A fitted model's guesses:

SnAgCsBr₆ (P312)
functional: ML-r2SCAN+rVV10
CBM effective mass: 0.9 mₑ

V₄Ti₂FeO₁₂ (P1)
functional: ML-r2SCAN+U
CBM effective mass: 8 mₑ

WCu₂ZrF₁₂ (C2/c)
functional: ML-r2SCAN
CBM effective mass: 9 mₑ

FeCsSeS (C2)
functional: ML-r2SCAN+rVV10
CBM effective mass: 6 mₑ